Ag4SiS4 (Pnma) was studied in ML-r²SCAN, where its average phonon frequency equals 184 1/cm.
Within ML-r²SCAN+U+rVV10, the rubidium nickel oxide Rb4NiO3 (P-1) is found to have an average phonon frequency of 183 1/cm.
Within ML-r²SCAN, TbCrO4F (P2_1/c) is found to have an average phonon frequency of 381 1/cm.
the sodium rhenium fluoride NaReF8 (P4/nmm) was studied in ML-r²SCAN, where its average phonon frequency equals 320 1/cm.
the zirconium ruthenium oxide ZrRuO4 (P-31m) was studied in ML-r²SCAN, where its average phonon frequency equals 366 1/cm.
Within ML-r²SCAN, La4Y8P9 (I-43d) is found to have an average phonon frequency of 176 1/cm.
Within ML-r²SCAN+rVV10, ScS2 (R3) is found to have an average phonon frequency of 226 1/cm.
Within ML-r²SCAN+rVV10, the copper zirconium selenide Cu2ZrSe4 (I-42m) is found to have an average phonon frequency of 145 1/cm.
Within ML-r²SCAN+rVV10, BiTe6Br3 (R-3c) is found to have an average phonon frequency of 92 1/cm.
the calcium cobalt arsenide CaCo2As2 (P-3m1) was studied in ML-r²SCAN, where its average phonon frequency equals 178 1/cm.
La2Y4Hf6Ti3N18 (Pbam) was studied in ML-r²SCAN, where its average phonon frequency equals 343 1/cm.
Within ML-r²SCAN, the zinc manganese telluride Zn3MnTe4 (P-43m) is found to have an average phonon frequency of 125 1/cm.
Within ML-r²SCAN, the copper zinc manganese selenide CuZn2MnSe4 (I-42m) is found to have an average phonon frequency of 148 1/cm.
Within ML-r²SCAN, intermetallic Ru2CuZn (P4mm) is found to have an average phonon frequency of 175 1/cm.
Within ML-r²SCAN+U, the strontium tin iridium oxide Sr6SnIr2O12 (Fm-3m) is found to have an average phonon frequency of 285 1/cm.
Within ML-r²SCAN+U+rVV10, the cesium iron oxide Cs4FeO3 (P-1) is found to have an average phonon frequency of 164 1/cm.